Estimates from a network trained on simulations for real and hypothetical materials

ML-r2SCAN+rVV10 gives Ta2Co4Ge3Te6S3 (Cmc21) a G-modulus of 31.4 GPa.

ML-DFT (r2SCAN) predicts that lutetium monotelluride (LuTe) (Fm-3m) has a G-modulus of 22.2 GPa.

ML-DFT (r2SCAN) gives Ca15OsO16 (Im-3m) a G-modulus of 82 GPa.

ML-r2SCAN+rVV10 gives CsLiZr$_2$TlSe$_6$O (P-1) a G-modulus of 10.7 GPa.

ML-DFT (PBEsol) predicts that Er$_4$Ni$_3$Ir (Pmm2) has a G-modulus of 29.2 GPa.

ML-r2SCAN+U gives SmMn7O12 (Im-3) a G-modulus of 79 GPa.

ML-r2SCAN+U predicts that ordered Sr$_2$Ga$_{1.25}$Al$_{0.75}$O$_5$ (P1) has a G-modulus of 46.4 GPa.

ML-DFT (r2SCAN) predicts that Nb$_4$In$_8$Co$_8$Te$_3$W$_4$ (R-3m) has a G-modulus of 47.0 GPa.

ML-DFT (r2SCAN) gives K$_3$ZrOBrF$_4$ (I4mm) a G-modulus of 14.2 GPa.

ML-DFT (r2SCAN) predicts that HfRu$_2$IrB (P4/mmm) has a G-modulus of 168 GPa.

ML-DFT (r2SCAN) gives La$_2$YZrNi$_6$As$_6$ (P6$_3$/mmc) a G-modulus of 61 GPa.

ML-DFT (r2SCAN) gives HgTe$_2$O$_5$ (Pbcn) a G-modulus of 17.6 GPa.